Within ML-DFT (r2SCAN), AgPdZn$_{14}$ (space group P4/mmm) is found to have a K/G of 3.29.

Within ML-DFT (r2SCAN), Cu2TiO4 (space group P-1) is found to have a cohesive energy E$_c$ of 5.21 eV/atom.

Within ML-DFT (r2SCAN), Au$_4$Ni$_{15}$Sn (space group P4/mmm) is found to have a spin polarization of the current of 52 %.

Within ML-DFT (r2SCAN), CrMg$_6$S$_8$ (space group Fm$\bar{3}$m) is found to have a visible transmittance T$_{vis}$ at a film thickness of 10 nm of 92 %.

Within ML-r2SCAN+rVV10, PSnZr (space group P4/nmm) is found to have an intensity reflection coefficient at 550 nm of 48.3 %.

Within ML-hybrid DFT (HSE06), AgBiF$_2$Se (space group Cmcm) is found to have a predicted direct gap E$_g$^dir of 3.04 eV.

IrNiP$_2$Sr (space group I$\bar{4}$m2) was studied in ML-DFT (r2SCAN), where its intensity reflection coefficient at 550 nm equals 35.4 %.

Within ML-r2SCAN + spin-orbit coupling, Cl$_4$Ir$_2$O$_8$Pd (space group P2$_1$/c) is found to have an energy separation of the spin-split valence bands of 0.00 meV.

Cu(111) in contact with LiTaO$_3$(11$\bar{2}$0) was studied in ML-r2SCAN+rVV10, where its interfacial spacing d equals 1.75 Å.

Within ML-DFT (r2SCAN), LaPdPtIn (space group P-31m) is found to have an A$_U$ of 0.145.

Within ML-r2SCAN+rVV10, CdFrNaS$_2$ (space group P1) is found to have an average sound velocity of 1.73 km/s.

Within ML-DFT (r2SCAN), Ni$_4$PSb$_3$Sr$_2$ (space group P$\bar{4}$m2) is found to have an imaginary part of the dielectric constant due to interband transitions at 5 eV of 7.95.

AsBiF$_2$Pb$_2$ (space group Imm2) was studied in ML-DFT (r2SCAN), where its lowest-energy plasmon equals 8.9 eV.

Within ML-DFT (r2SCAN), Al2GeO5 (space group I41/amd) is found to have a transverse sound velocity of 4.91 km/s.

Cu$_2$La$_2$MgZn$_2$ (space group Cmcm) was studied in ML-DFT (r2SCAN), where its product of resistivity and electron mean free path along the least favourable axis equals 24.2 ×10⁻¹⁶ Ω m².

Within ML-r2SCAN shifted to the HSE06 gap, Sr2AcVO6 (space group C2/m) is found to have a refractive index at 589 nm of 2.22.